{"formula": "RbYZn₂Sb₂O", "sg": "#129", "xc": "ML-r²SCAN+rVV10", "volume [Å³/atom]": 24.1}
{"formula": "Ag₂BePbSe₄", "sg": "#121", "xc": "ML-r²SCAN+rVV10", "isochoric specific heat at 298 K [J/(g K)]": 0.249}
{"formula": "V₁₀Si₆P", "sg": "#162", "xc": "ML-r²SCAN", "spin polarisation of current [%]": -8}
{"formula": "Ti16Sb8AsP3Se4", "sg": "P1", "xc": "ML-r²SCAN", "least unscreened plasma energy over polarisations [eV]": 1.53}